ML estimates for possibly hypothetical materials (not calculations)

With ML-HSE06, we obtain for Mg2LiRh3O8 (Cm) a high-frequency dielectric constant of 7.6.
With ML-r²SCAN, we obtain for the neutral point defect V(Pd) in Zr4RuPd (Cmmm) (Pd-rich conditions) a defect formation enthalpy ΔH_f of 2.3 eV.
Calculations on NiCu on top of amorphous HfO2 with ML-r²SCAN (remark: a learned potential made the glass; this method failed a lab check) yield a WF_eff of 4.2 eV.
With ML-r²SCAN, we obtain for a neutral Ti vacancy in Ba7CaTi8O24 (I4mm) (Ti-rich) a defect formation enthalpy ΔH_f of 13.5 eV.